Learned estimates of DFT results for materials that may not exist.

When the TbZn(111)/AlSb(110) contact is calculated with ML-r2SCAN+rVV10 with HSE06 band edges (remark: this method failed a lab check; 4f levels left out), the electron barrier is 0.84 eV. When Ta4Nb3Te32P9 (space group P21/m) is calculated with ML-DFT-r2SCAN, the predicted band gap is 0.00 eV. When amorphous SiO2/HfO2 with an oxide layer of 50% Sn and 50% Tm is calculated with ML-DFT-r2SCAN (remark: a learned potential made the glass; this method failed a lab check; the HfO2 is largely crystalline), the threshold shift is -0.134 V. We ran ML-r2SCAN+rVV10 on CrSe in bilayer form (remark: this method failed a lab check) and found that its work of separation is 0.410 J/m². We ran ML-DFT-r2SCAN on orthorhombic Hf16In2Sn5C11N4 (space group Pmc2_1) and found that its formation energy is -1.02 eV/atom. We ran ML-HSE06+SOC on the In0.9375Al0.0625P/Zn0.625Cd0.375S heterojunction, pseudomorphic on GaAs(001) (remark: this method failed a lab check) and found that its hole barrier from the first layer into the second is 1.07 eV. When libethenite-type Co2(PO4)(OH) is calculated with ML-r2SCAN+U, the shear modulus is 40.0 GPa. We ran ML-r2SCAN with HSE06's shift on amorphous In25Lu15H60 (remark: a learned potential made the glass; this method failed a lab check) and found that its predicted Tauc gap is 2.21 eV. We ran ML-r2SCAN+rVV10 on the (011) monoclinic MnGeO3 surface (space group P2_1/m) (from the bulk band edges) and found that its ionization energy is 5.88 eV. When triclinic CaRuO4 (space group P-1) is calculated with ML-r2SCAN and HSE06, the static dielectric constant is 13.3. When Zn2SnO4(010) [spinel (110)] on TiS3(001) is calculated with ML-r2SCAN+rVV10 (remark: this method failed a lab check), the work of separation is 0.49 J/m². When the NiTe2/WSSe monolayer (S side down) junction is calculated with ML-r2SCAN+rVV10, the unrelaxed work of separation is 0.29 J/m². We ran ML-r2SCAN+rVV10 with HSE06 band edges on the In(110)/KPbF3(100) [Pm-3m] contact (remark: this method failed a lab check) and found that its electron barrier is 1.34 eV. When Fm-3m Li2S(111) on P-3m1 CaMg2N2(0001) is calculated with ML-r2SCAN+rVV10 with HSE06 band edges, the valence offset (film less substrate) is -1.82 eV. We ran ML-r2SCAN+rVV10 with HSE06 band edges on the MoO3(100)/Rb2O(110) heterojunction and found that its valence offset (film less substrate) is -2.25 eV. When the ZrC(100)/Bi2Se3 monolayer junction is calculated with ML-r2SCAN+rVV10, the unrelaxed work of separation is 0.57 J/m².